Learned estimates of DFT results for possibly hypothetical materials:

Task: estimate the ML-r²SCAN+rVV10 result for monoclinic C7H12O2 [P21, no. 4].
Answer: me* 5.1 mₑ

Q: What does ML-DFT-r2SCAN give for monoclinic Cs2F4KTl [P2/m, no. 10]?
A: The me* is 0.70 mₑ.